Neural-network predictions for known or invented materials (not first-principles results).

ML-r2SCAN run on amorphous SiO2/HfO2 with an oxide layer of 75% Be and 25% B (remark: a learned potential made the glass; this method failed a lab check; the HfO2 is largely crystalline) finished: ΔVt = 0.08 V
ML-r2SCAN run on amorphous SiO2/HfO2 with a dipole layer of In oxide (10.9×10¹⁴ cations/cm²) (remark: a learned potential made the glass; this method failed a lab check; the HfO2 is largely crystalline) finished: ΔVt = -0.17 V
ML-r2SCAN run on a-SiO2/(Ge,Ga)Ox/a-HfO2 (Ge:Ga = 75:25 in the interlayer) (remark: a learned potential made the glass; this method failed a lab check; the HfO2 is largely crystalline) finished: ΔVt = -0.01 V
ML-r2SCAN run on amorphous SiO2/HfO2 with an oxide layer of 75% Al and 25% P (remark: a learned potential made the glass; this method failed a lab check; the HfO2 is largely crystalline) finished: ΔVt = 0.06 V
ML-r2SCAN run on amorphous SiO2/HfO2 with an oxide layer of 50% Na and 50% Nb, at 3.6×10¹⁴ cations/cm² (remark: a learned potential made the glass; this method failed a lab check; the HfO2 is largely crystalline) finished: ΔVt = -1.03 V
ML-r2SCAN run on a-SiO2/(Ac,Lu)Ox/a-HfO2 (Ac:Lu = 50:50 in the interlayer) (remark: a learned potential made the glass; this method failed a lab check; the HfO2 is largely crystalline) finished: ΔVt = -0.43 V
ML-r2SCAN run on a-SiO2/(Pa,B)Ox/a-HfO2 (Pa:B = 75:25 in the interlayer) (remark: a learned potential made the glass; this method failed a lab check; the HfO2 is largely crystalline) finished: ΔVt = -0.23 V
ML-r2SCAN run on a-SiO2/(Ac,Tc)Ox/a-HfO2 (Ac:Tc = 50:50 in the interlayer) (remark: a learned potential made the glass; this method failed a lab check; the HfO2 is largely crystalline) finished: ΔVt = -0.49 V
ML-r2SCAN run on amorphous SiO2/HfO2 with a dipole layer of Be oxide (3.6×10¹⁴ cations/cm²) (remark: a learned potential made the glass; this method failed a lab check; the HfO2 is largely crystalline) finished: ΔVt = 0.05 V
ML-r2SCAN run on a-SiO2/(Ba,In)Ox/a-HfO2 (Ba:In = 75:25 in the interlayer) (remark: a learned potential made the glass; this method failed a lab check; the HfO2 is largely crystalline) finished: ΔVt = -1.15 V
ML-r2SCAN run on amorphous SiO2/HfO2 with an oxide layer of 75% Dy and 25% Y (remark: a learned potential made the glass; this method failed a lab check; the HfO2 is largely crystalline) finished: ΔVt = -0.39 V
ML-r2SCAN run on amorphous SiO2/HfO2 with an oxide layer of 50% W and 50% Nb, at 10.9×10¹⁴ cations/cm² (remark: a learned potential made the glass; this method failed a lab check; the HfO2 is largely crystalline) finished: ΔVt = -0.21 V
ML-r2SCAN run on amorphous SiO2/HfO2 with an oxide layer of 50% P and 50% Mo (remark: a learned potential made the glass; this method failed a lab check; the HfO2 is largely crystalline) finished: ΔVt = -0.36 V
ML-r2SCAN run on amorphous SiO2–HfO2 dielectric stack whose Ag–Zr–O interlayer contains 10.9×10¹⁴ cations per square centimetre (50% Ag and 50% Zr) (remark: a learned potential made the glass; this method failed a lab check; the HfO2 is largely crystalline) finished: ΔVt = -0.68 V
ML-r2SCAN run on amorphous SiO2/HfO2 with an oxide layer of 75% C and 25% Be (remark: a learned potential made the glass; this method failed a lab check; the HfO2 is largely crystalline) finished: ΔVt = -0.37 V
ML-r2SCAN run on a-SiO2/(Nd,La)Ox/a-HfO2 (Nd:La = 50:50 in the interlayer) (remark: a learned potential made the glass; this method failed a lab check; the HfO2 is largely crystalline) finished: ΔVt = -0.62 V
ML-r2SCAN run on amorphous SiO2–HfO2 dielectric stack whose Li–Ho–O interlayer contains 3.6×10¹⁴ cations per square centimetre (50% Li and 50% Ho) (remark: a learned potential made the glass; this method failed a lab check; the HfO2 is largely crystalline) finished: ΔVt = -0.66 V
ML-r2SCAN run on a-SiO2/(Pm,Ho)Ox/a-HfO2 (Pm:Ho = 75:25 in the interlayer) (remark: a learned potential made the glass; this method failed a lab check; the HfO2 is largely crystalline) finished: ΔVt = -0.50 V
ML-r2SCAN run on amorphous SiO2–HfO2 dielectric stack whose Bi–Yb–O interlayer contains 3.6×10¹⁴ cations per square centimetre (50% Bi and 50% Yb) (remark: a learned potential made the glass; this method failed a lab check; the HfO2 is largely crystalline) finished: ΔVt = -0.54 V
ML-r2SCAN run on amorphous SiO2/HfO2 with an oxide layer of 75% Li and 25% W (remark: a learned potential made the glass; this method failed a lab check; the HfO2 is largely crystalline) finished: ΔVt = -0.80 V
ML-r2SCAN run on a-SiO2/(Tl,Ga)Ox/a-HfO2 (Tl:Ga = 75:25 in the interlayer) (remark: a learned potential made the glass; this method failed a lab check; the HfO2 is largely crystalline) finished: ΔVt = -1.04 V
ML-r2SCAN run on amorphous SiO2/HfO2 with an oxide layer of 50% Li and 50% La (remark: a learned potential made the glass; this method failed a lab check; the HfO2 is largely crystalline) finished: ΔVt = -0.78 V
ML-r2SCAN run on a-SiO2/(B,Tl)Ox/a-HfO2 (B:Tl = 75:25 in the interlayer) (remark: a learned potential made the glass; this method failed a lab check; the HfO2 is largely crystalline) finished: ΔVt = -0.65 V
ML-r2SCAN run on a-SiO2/(Al,Y)Ox/a-HfO2 (Al:Y = 75:25 in the interlayer) (remark: a learned potential made the glass; this method failed a lab check; the HfO2 is largely crystalline) finished: ΔVt = -0.02 V